Surrogate-model predictions

ML-estimated r2SCAN+rVV10 gives orthorhombic Pd2B (110) on tetragonal Ti2N (110) an ideal work of separation of 4.5 J/m2.
ML-estimated r2SCAN+rVV10 gives R-3m BaGeF6(01-12) on Fm-3m RbCl(100) an ideal work of separation of 0.4 J/m2.
ML-estimated r2SCAN+rVV10 predicts that Ni(111) on LaAlO3(10−14) (rhombohedral perovskite structure) (remark: this method failed a lab check: a work of adhesion's change between two substrates) has an ideal work of separation of 1.5 J/m2.
ML-estimated r2SCAN+rVV10 gives orthorhombic AlGaN2 (100) [wurtzite (11-20)] on γ-Ca2GeO4 (010) an ideal work of separation of 1.7 J/m2.
ML-estimated r2SCAN+rVV10 gives monoclinic NbAs2 (20-1) on hexagonal Zr5Si3 (10-10) an ideal work of separation of 3.6 J/m2.
ML-estimated r2SCAN+rVV10 predicts that cubic TiNiSn (110) on cubic RbI (110) has an ideal work of separation of 0.6 J/m2.
ML-estimated r2SCAN+rVV10 gives cubic YPt3 (100) on zircon-type HfSiO4 (110) (remark: this method failed a lab check: work of separation) an ideal work of separation of 1.1 J/m2.
ML-estimated r2SCAN+rVV10 gives skutterudite IrAs3 (110) on cubic MgTe2 (110) an ideal work of separation of 1.3 J/m2.